Output of a DFT surrogate (not first-principles results)

Within ML-r²SCAN+rVV10, La₀.₆₇Si₀.₃₃O₁.₆₇ glass (remark: a learned potential made the glass) is found to have a Young modulus of 78 GPa. non-crystalline Fe₀.₆₉B₀.₂Zr₀.₁₁ was studied in ML-DFT-r2SCAN (remark: a learned potential made the glass; the modulus is about 15% above a fully relaxed glass's), where its Young modulus equals 155 GPa. Within ML-r²SCAN+rVV10, amorphous Si71Al21B8 oxynitride with 35% N (remark: a learned potential made the glass) is found to have a Young modulus of 131 GPa. Within ML-r²SCAN+rVV10, amorphous Co43Si42Zr15 oxide (remark: a learned potential made the glass) is found to have a Young modulus of 77 GPa. Within ML-DFT-r2SCAN, non-crystalline Fe₀.₃₂B₀.₃₂Al₀.₁₉Ta₀.₁₇ (remark: a learned potential made the glass; the modulus is about 15% above a fully relaxed glass's) is found to have a Young modulus of 195 GPa. silicon aluminum oxynitride glass (Si₀.₇₃Al₀.₂₇O₁.₄₅₁N₀.₂₇₆) was studied in ML-r²SCAN+rVV10 (remark: a learned potential made the glass), where its Young modulus equals 105 GPa. Within ML-r²SCAN+rVV10, Ge₀.₆₂S₀.₃₈ glass (remark: a learned potential made the glass) is found to have a Young modulus of 51.0 GPa. Si₀.₇B₀.₂₄Zr₀.₀₆O₁.₈₈ glass was studied in ML-r²SCAN+rVV10 (remark: a learned potential made the glass), where its Young modulus equals 53 GPa. Ge₀.₅Si₀.₃₈La₀.₁₂O₁.₉₄ glass was studied in ML-r²SCAN+rVV10 (remark: a learned potential made the glass), where its Young modulus equals 57 GPa. Within ML-r²SCAN+rVV10, amorphous Si53Al30Y17 oxynitride with 40% N (remark: a learned potential made the glass) is found to have a Young modulus of 147 GPa. Within ML-DFT-r2SCAN, non-crystalline Co₀.₇₁Si₀.₁₈Nb₀.₁₁ (remark: a learned potential made the glass; the modulus is about 15% above a fully relaxed glass's) is found to have a Young modulus of 174 GPa. Fe₀.₅₇B₀.₄W₀.₀₃ glass was studied in ML-DFT-r2SCAN (remark: a learned potential made the glass; the modulus is about 15% above a fully relaxed glass's), where its Young modulus equals 230 GPa. silicon titanium oxynitride glass (Si₀.₆₆Ti₀.₃₄O₁.₃₃₃N₀.₄₄₄) was studied in ML-r²SCAN+rVV10 (remark: a learned potential made the glass), where its Young modulus equals 107 GPa. amorphous B71Al18Ba11 oxide was studied in ML-r²SCAN+rVV10 (remark: a learned potential made the glass), where its Young modulus equals 44.0 GPa. Ge₀.₄Si₀.₂₈Te₀.₂₇Sn₀.₀₅ glass was studied in ML-r²SCAN+rVV10 (remark: a learned potential made the glass), where its Young modulus equals 54 GPa. Within ML-r²SCAN+rVV10, amorphous Si61Al28Ca11 oxynitride with 22% N (remark: a learned potential made the glass) is found to have a Young modulus of 112 GPa. Within ML-r²SCAN+rVV10, Se₀.₄₁Te₀.₃₉Si₀.₁₁Ba₀.₀₉ glass (remark: a learned potential made the glass) is found to have a Young modulus of 17.4 GPa. zirconium tungsten oxynitride glass (Zr₀.₇₁W₀.₂₉O₁.₁₄₅N₀.₇₆₃) was studied in ML-r²SCAN+rVV10 (remark: a learned potential made the glass), where its Young modulus equals 132 GPa. Within ML-r²SCAN+rVV10, hafnium aluminum zirconium oxynitride glass (Hf₀.₆₇Al₀.₂₈Zr₀.₀₅O₀.₄₉₁N₀.₉₁₂) (remark: a learned potential made the glass) is found to have a Young modulus of 170 GPa. lead magnesium oxynitride glass (Pb₀.₆₉Mg₀.₃₁O₀.₉₂₇N₀.₀₄₉) was studied in ML-r²SCAN+rVV10 (remark: a learned potential made the glass), where its Young modulus equals 39.8 GPa. Within ML-r²SCAN+rVV10, Zr₀.₆₇P₀.₃₃O₂.₁₇ glass (remark: a learned potential made the glass) is found to have a Young modulus of 95 GPa. amorphous Y66Zr15Co10Ge9 oxide was studied in ML-r²SCAN+rVV10 (remark: a learned potential made the glass), where its Young modulus equals 113 GPa. B₀.₇₅Si₀.₁₅Al₀.₁O₁.₅₇ glass was studied in ML-r²SCAN+rVV10 (remark: a learned potential made the glass), where its Young modulus equals 34.8 GPa. Within ML-r²SCAN+rVV10, Si₀.₆₇Na₀.₃₃O₁.₅₁ glass (remark: a learned potential made the glass) is found to have a Young modulus of 52.1 GPa.